Estimates for ideal, clean interfaces

When TlErS2(0001) grown on Cs2Se3(110) is calculated with ML-r2SCAN+rVV10, the interfacial work of separation is 0.3 J/m2.
When P21/m Ir4Si5(001) on Fm-3m Rh(111) is calculated with ML-r2SCAN+rVV10, the interfacial work of separation is 4.5 J/m2.
When Pmmn CrSBr(001) on Cmc21 Si2N2O(110) is calculated with ML-r2SCAN+rVV10, the interfacial work of separation is 0.3 J/m2.
We ran ML-r2SCAN+rVV10 on Fm-3m Fe3Si(110) on Im-3m Nb(110) and found that its interfacial work of separation is 4.5 J/m2.
We ran ML-r2SCAN+rVV10 on P63/mmc PtSb(10-11) on I4/mmm Pt2Si(112) and found that its interfacial work of separation is 2.2 J/m2.
We ran ML-r2SCAN+rVV10 on the Ni(001)/rutile-structured GeO2(101) interface (remark: this method failed a lab check: a work of adhesion's change between two substrates) and found that its interfacial work of separation is 2.2 J/m2.
When Ac(111) grown on Fe2B(101) is calculated with ML-r2SCAN+rVV10, the interfacial work of separation is 2.7 J/m2.
We ran ML-r2SCAN+rVV10 on Co2MnSi(111) grown on NaHF2(01-12) (remark: this method failed a lab check: work of separation) and found that its interfacial work of separation is 0.7 J/m2.
We ran ML-r2SCAN+rVV10 on Nb3B2(100) grown on IrO2(100) and found that its interfacial work of separation is 4.7 J/m2.
We ran ML-r2SCAN+rVV10 on Sb(0001) on TiSi2(001) (C49 structure) (remark: this method has passed no lab check, and failed one on pairs that react) and found that its interfacial work of separation is 0.8 J/m2.
When Ir2P(111) grown on BiO2(111) is calculated with ML-r2SCAN+rVV10 (remark: this method failed a lab check: work of separation), the interfacial work of separation is 2.7 J/m2.
When Ni2Si(100) grown on IrSi(011) is calculated with ML-r2SCAN+rVV10, the interfacial work of separation is 3.4 J/m2.